* KMgF3(110) (cubic perovskite type) with an Ir(111) overlayer: ML-r²SCAN+rVV10 with HSE06 band edges electron injection barrier 4.1 eV
* Sb2O3(100) (valentinite type) with a Cu3Au(111) overlayer: ML-r²SCAN+rVV10 with HSE06 band edges electron injection barrier 1.2 eV
* In2O3(0001) (corundum structure) with a CuZn(110) overlayer: ML-r²SCAN+rVV10 with HSE06 band edges electron injection barrier -0.3 eV
* YF3(010) (β-YF3 type) with a Pt(111) overlayer: ML-r²SCAN+rVV10 with HSE06 band edges electron injection barrier 4.9 eV
* LaScO3(010) (orthorhombic perovskite type) with a Zn(0001) overlayer: ML-r²SCAN+rVV10 with HSE06 band edges electron injection barrier 2.6 eV
* LiYF4(112) (scheelite type) with a K(110) overlayer: ML-r²SCAN+rVV10 with HSE06 band edges electron injection barrier 1.9 eV
* Sr-ended SrSnO3(010) (orthorhombic perovskite type) with a TiAl(101) overlayer: ML-r²SCAN+rVV10 with HSE06 band edges electron injection barrier -0.2 eV
* GaPO4(01−12) (berlinite type) with a RuAl(110) overlayer: ML-r²SCAN+rVV10 with HSE06 band edges electron injection barrier 2.4 eV